Ti2IrPdGa2 (P-6m2) by ML-DFT (r2SCAN) => mass density 9.9 g/cm3